Estimated by a model fitted to DFT

Within ML-estimated r2SCAN+rVV10, Fm-3m PtIn2(111) on R32 Ni3S2(01-12) is found to have an interfacial work of separation of 2.09 J/m².
P21/m HfSe3(001) grown on Pnma Sb2S3(100) was studied in ML-estimated r2SCAN+rVV10, where its interfacial work of separation equals 0.24 J/m².